Estimates for ideal, clean interfaces

fcc Au(111)/cubic SrMg(111) stack | ML-estimated r2SCAN+rVV10 | work of interfacial separation 2.52 J/m2
I-43d Y2C3(100) on Pna21 CdP2(100) | ML-estimated r2SCAN+rVV10 (remark: this method failed a lab check: work of separation) | work of interfacial separation 1.32 J/m2
hexagonal NiAs(10-11)/rhombohedral PtTe(0001) stack | ML-estimated r2SCAN+rVV10 | work of interfacial separation 1.21 J/m2
cubic HfRu(110)/tetragonal NbP(001) stack | ML-estimated r2SCAN+rVV10 | work of interfacial separation 4.24 J/m2
cubic HoTl(111)/orthorhombic P(010) stack | ML-estimated r2SCAN+rVV10 (remark: this method failed a lab check: work of separation) | work of interfacial separation 1.79 J/m2
hexagonal AlB2(0001)/hexagonal Be(0001) stack | ML-estimated r2SCAN+rVV10 | work of interfacial separation 2.75 J/m2
orthorhombic V2B3(010)/tetragonal Mo3B2(201) stack | ML-estimated r2SCAN+rVV10 | work of interfacial separation 4.73 J/m2
cubic YZn(110)/tetragonal Hf2Si(211) stack | ML-estimated r2SCAN+rVV10 | work of interfacial separation 2.82 J/m2
cubic LaPt2(110)/trigonal SrMg2Bi2(10-11) stack | ML-estimated r2SCAN+rVV10 (remark: this method failed a lab check: work of separation) | work of interfacial separation 1.57 J/m2
Sb(0001) on a rock salt-structured TiC(001) substrate | ML-estimated r2SCAN+rVV10 (remark: this method has passed no lab check, and failed one on pairs that react) | work of separation (WoS) 0.7 J/m2
cubic ScB12(110)/trigonal Ta2C(0001) stack | ML-estimated r2SCAN+rVV10 | work of interfacial separation 5.15 J/m2
tetragonal Co2B(110)/hexagonal Tb(10-11) stack | ML-estimated r2SCAN+rVV10 | work of interfacial separation 4.27 J/m2
P63/mmc WSe2(0001) on Fm-3m Tl2PtCl6(111) | ML-estimated r2SCAN+rVV10 | work of interfacial separation 0.33 J/m2
hexagonal Zr5Ge3(10-10)/hexagonal Zr(10-11) stack | ML-estimated r2SCAN+rVV10 | work of interfacial separation 3.4 J/m2
Pm-3m HfIr3(100) on C2/m Ni3Sn4(001) | ML-estimated r2SCAN+rVV10 | work of interfacial separation 4.68 J/m2
cubic ScPt3(100)/hexagonal Hf5Al3N(10-10) stack | ML-estimated r2SCAN+rVV10 | work of interfacial separation 5.29 J/m2
cubic RuSi(100)/cubic OsSi(110) stack | ML-estimated r2SCAN+rVV10 | work of interfacial separation 3.86 J/m2
cubic BaNbO3(100)/B2 TiRe(110) stack | ML-estimated r2SCAN+rVV10 | work of interfacial separation 2.73 J/m2
hexagonal Ru(10-10)/hexagonal Mg(0001) stack | ML-estimated r2SCAN+rVV10 | work of interfacial separation 3.43 J/m2
spinel Co3O4(100)/tetragonal Sr3Ti2O7(001) stack | ML-estimated r2SCAN+rVV10 | work of interfacial separation 2.16 J/m2
Pm-3m BaMoO3(110) on Fm-3m CaF2(110) | ML-estimated r2SCAN+rVV10 (remark: this method failed a lab check: work of separation) | work of interfacial separation 1.22 J/m2
trigonal MgBr2(0001)/monoclinic LaVO4(010) stack | ML-estimated r2SCAN+rVV10 | work of interfacial separation 0.19 J/m2
cubic YIr2(110)/orthorhombic Ag2BaSnSe4(001) stack | ML-estimated r2SCAN+rVV10 (remark: this method failed a lab check: work of separation) | work of interfacial separation 2.12 J/m2
cubic CoGa(110)/cubic Si(111) stack | ML-estimated r2SCAN+rVV10 (remark: this method failed a lab check: work of separation) | work of interfacial separation 2.64 J/m2